Estimates, from a fitted model

Columns: ML-estimated band gap [electron-volts]; ML-estimated thermal conductivity λ [W/(m K)]; ML-estimated static dielectric constant; ML-estimated bulk modulus [GPa]
Au2Ba4CaO8 (No. 139) = 2.35 1.54 14.5 94
NiCl1.94Br0.06 = 3.41 3.47 5.1 25.3
Y1.6In0.4O3 = 4.77 6.1 12.0 151
Al0.05Cd0.9Sb0.1Te0.95 = 1.33 1.21 12.5 39.1
Sc1.7Ga0.3O3 = 5.84 7.0 15.0 188
K2S6SrZr2 (No. 33) = 2.31 1.17 20.6 34.4
Li0.99Ag0.01MgPO4 = 7.79 3.46 7.3 95
CuNd2RbSe4 = 1.59 1.16 13.4 45.2
Cs2Ta0.96Nb0.04AgS4 = 2.76 0.66 6.9 16.6
Lu1.8Ba0.2Ru2O7 = 0.46 2.94 18.8 199
Pb0.09Sn2.91N4 (Fd-3m) = 1.66 21.9 18.1 167
K2AlH5 = 4.07 3.18 6.7 20.9
As2SnTe3 = 0.51 0.87 136 39.3
Al0.1Zn0.9Sb0.1Te0.9 = 1.93 2.85 11.0 49.2
CdIr2S4 = 1.39 7.5 12.2 124
Ce3AsS5Br2 (Cc) = 2.26 0.87 13.1 46.1
Al0.03In0.97Se = 1.32 5.00 10.2 31.8
Eu3Te0.8Ir0.2O6Cl3 = 2.36 2.28 11.4 78
Rb2Gd3.68Y0.32Cu4S9 = 2.00 1.03 14.4 54
HfS5Sc2 = 1.67 2.62 20.8 72
La0.8Pr0.2Cl3 = 6.62 0.97 10.1 37.6
Na0.5GePb0.525Sr1.225S4 = 2.59 0.71 15.2 37.6
As2Ce2K2S9 = 2.11 1.05 10.6 23.7
Li0.5Si0.75Ge0.25Pb1.75O4 = 3.63 1.16 23.1 53